## amorphous Sr0.7Pb0.3O
ML-r2SCAN+rVV10 results
remark: a learned potential made the glass
ΔEf: -2.37 eV per atom

## amorphous Cr51La44Lu5 oxide
ML-r2SCAN+rVV10 results
remark: a learned potential made the glass
ΔEf: -2.93 eV per atom

## amorphous Si0.72C0.19O0.09 (ρ = 2.424 g/cm³)
ML-r2SCAN+rVV10 results
remark: a learned potential made the glass
ΔEf: -0.11 eV per atom

## amorphous Ge0.37Sb0.28Se0.35
ML-r2SCAN+rVV10 results
remark: a learned potential made the glass
ΔEf: -0.03 eV per atom

## amorphous Zr96Hf4 oxide
ML-r2SCAN+rVV10 results
remark: a learned potential made the glass
ΔEf: -3.67 eV per atom

## amorphous HfSiOxNy (Hf:Si = 66:34, O:N = 63:37)
ML-r2SCAN+rVV10 results
remark: a learned potential made the glass
ΔEf: -2.68 eV per atom

## amorphous Ti0.63Si0.37O2
ML-r2SCAN+rVV10 results
remark: a learned potential made the glass
ΔEf: -3.15 eV per atom

## amorphous Si56Mn44 oxynitride with 52% N
ML-r2SCAN+rVV10 results
remark: a learned potential made the glass
ΔEf: -1.66 eV per atom